Estimates, from a fitted model

Columns: ML-estimated band gap energy [eV]; ML-estimated energy of formation [eV/atom]; ML-estimated highest Γ-point phonon frequency [meV]; ML-estimated θ_D [K]; ML-estimated polycrystalline shear modulus [gigapascals]
Ag2BaSGeSe3: 1.67 -0.84 43.6 177 16
OS0.05Se0.95: 3.15 -0.61 102 196 10
Ba3Sm0.8Gd0.2InS6: 2.87 -2.06 42.0 237 26
AgZnSbTe4: 0.60 -0.21 22.9 155 13
SmPSe4: 1.93 -1.01 55.9 199 16
SnGaLiS4: 2.99 -0.91 51.4 267 17
SrMo1.95W0.05O16P4: 2.27 -2.44 156 439 37
Ca0.71Sr0.29TiGeO5: 3.52 -2.88 109 487 53
Ga4CdSb4S: 0.82 -0.30 39.5 245 28
CdSF0.054Cl0.006: 2.49 -0.80 39.3 213 17
ZnRbAsS3: 2.60 -0.84 51.0 205 12
AlAgSeS: 2.88 -0.82 53.7 235 19
CsSnBr1.32Cl1.68: 2.29 -1.51 13.9 152 9
O2TiTl: 1.78 -2.30 80.0 240 27
Sr0.1Zn0.9O: 3.19 -1.91 73.7 391 40
La0.64Bi1.36Se3: 0.49 -0.90 21.5 192 22
NaTb0.5Ce0.5Te2: 1.60 -1.51 21.5 179 16
Ge0.7Zr0.3O2: 5.16 -2.54 102 664 110
Mg3La3K5Si2Se14: 2.75 -1.58 51.4 204 16
Mo4Nb2Sc3H11O19: 2.52 -2.04 262 450 42
CoNdSrTe3 (Pnma, orthorhombic): 0.67 -1.29 24.5 189 21
KSiFe3O7: 2.38 -2.13 123 481 45
KTi3Cu2S7: 0.49 -1.28 49.1 312 30
Pr(IO3)3: 4.08 -1.07 99.1 240 22
ZrAgInS4: 1.61 -1.07 44.7 231 22
K2Zn3Ge2S8: 3.23 -0.96 54.8 254 16
SiFS: 4.27 -1.73 99.3 240 10
Tl2Se0.94O0.06 (Fm-3m, cubic): 0.55 -0.32 23.8 100.0 8
Na2Cu(SnO3)2: 2.66 -1.74 87.5 439 50
CdLaCsSe3: 2.74 -1.59 25.5 154 12
Ga0.23Al1.77Se3: 3.01 -1.12 52.7 263 21
Cu0.8Ge0.2S: 1.31 -0.35 47.4 333 32